Estimated by a model fitted to DFT

4H-silicon carbide, nearest-neighbor $\mathrm{Bi_{C}}$–$\mathrm{Ni_{i}}$ pair | ML-predicted DFT-HSE06 (remark: shallow levels aren't counted) | transition level above valence band (+2/+1) 0.6 eV
rhombohedral LaAlO3 (space group R-3c), Ta on Al's site next to Ti on La's site | ML-estimated DFT-HSE06 (remark: shallow levels aren't counted) | transition level above valence band (0/-1) 4.95 eV
wurtzite aluminum nitride, nearest-neighbor $\mathrm{S_{N}}$–$\mathrm{Ta_{Al}}$ pair | ML-estimated DFT-HSE06 (remark: shallow levels aren't counted) | transition level above valence band (+3/+2) 2.67 eV
monoclinic hafnium oxide, nearest-neighbor $\mathrm{As_{O}}$–$\mathrm{Sr_{Hf}}$ pair | ML-DFT-HSE06 (remark: shallow levels aren't counted) | transition level above valence band (+3/+1) 2.25 eV